# Learned estimates of DFT results for possibly hypothetical materials (not first-principles results)

[ML-r²SCAN] B₂Na₂O₇Y₂ in P2₁/c (remark: without LO-TO splitting): highest-frequency Γ mode without LO–TO splitting = 1380 cm⁻¹
[ML-PBEsol+U] lead iridium oxide (PbIr₂O₆) in P-31m (remark: without LO-TO splitting): highest-frequency Γ mode without LO–TO splitting = 617 cm⁻¹